cubic Cd$_{3}$BeSe$_{4}$ (P-43m), H$_\text{i}$ center, in the growth that favours it most | ML-r²SCAN+rVV10 with HSE06 band edges (remark: further charges may be stable) | formation energy E$_{f}$ of the defect with charge +1 for a Fermi level at the top of the valence band 0.6 eV
monoclinic Cu$_{2}$CdGeSe$_{3}$S (Cm), Mg$_\text{Cu}$ center, in the growth that favours it most | ML-r²SCAN with HSE06 band edges (remark: further charges may be stable) | formation energy E$_{f}$ of the defect with charge +1 for a Fermi level at the top of the valence band 0.0 eV
tetragonal CdSiAs$_{2}$ (I-42d), vanadium atom occupying a cadmium lattice site, in the growth that favours it most | ML-r²SCAN with HSE06 band edges (remark: further charges may be stable) | formation energy E$_{f}$ of the defect with charge +1 for a Fermi level at the top of the valence band 0.7 eV
monoclinic BaBiBSe$_{4}$ (C2/m), Ba$_\text{Bi}$ center, in the growth that favours it most | ML-r²SCAN with HSE06 band edges (remark: further charges may be stable) | formation energy E$_{f}$ of the defect with charge +1 for a Fermi level at the top of the valence band 0.5 eV
orthorhombic RaHfO$_{3}$ (Pnma), La$_\text{Ra}$ center, in the growth that favours it most | ML-r²SCAN with HSE06 band edges (remark: further charges may be stable) | formation energy E$_{f}$ of the defect with charge +1 for a Fermi level at the top of the valence band -4.1 eV
tetragonal Ba$_{3}$Sn$_{2}$ (P4$_{3}$2$_{1}$2), B$_\text{Sn}$ center, in the growth that favours it most | ML-r²SCAN with HSE06 band edges (remark: further charges may be stable) | formation energy E$_{f}$ of the defect with charge +1 for a Fermi level at the top of the valence band 3.1 eV
tetragonal ZnGa$_{2}$SiP$_{4}$ (I-42m), As$_\text{Si}$ center, in the growth that favours it most | ML-r²SCAN with HSE06 band edges (remark: further charges may be stable) | formation energy E$_{f}$ of the defect with charge +1 for a Fermi level at the top of the valence band 0.0 eV
CdInAsS (R3m), O on As's site, in the growth that favours it most | ML-r²SCAN+rVV10 with HSE06 band edges (remark: further charges may be stable) | formation energy E$_{f}$ of the defect with charge +1 for a Fermi level at the top of the valence band 0.7 eV
BaGeSiS4 (P21/m), Ge vacancy, in the growth that favours it most | ML-r²SCAN+rVV10 with HSE06 band edges (remark: further charges may be stable) | formation energy E$_{f}$ of the defect with charge +1 for a Fermi level at the top of the valence band 1.6 eV
monoclinic MgPa$_{2}$O$_{6}$ (C2/m), Vac$_\text{Pa}$ center, in the growth that favours it most | ML-r²SCAN with HSE06 band edges (remark: further charges may be stable) | formation energy E$_{f}$ of the defect with charge +1 for a Fermi level at the top of the valence band 5.6 eV
monoclinic BiAlS$_{3}$ (P2$_{1}$/m), S$_\text{Bi}$ center, in the growth that favours it most | ML-r²SCAN+rVV10 with HSE06 band edges (remark: further charges may be stable) | formation energy E$_{f}$ of the defect with charge +1 for a Fermi level at the top of the valence band 0.5 eV
monoclinic BaSiN$_{2}$ (P2$_{1}$/c), Vac$_\text{Si}$ center, in the growth that favours it most | ML-r²SCAN with HSE06 band edges (remark: further charges may be stable) | formation energy E$_{f}$ of the defect with charge +1 for a Fermi level at the top of the valence band 3.9 eV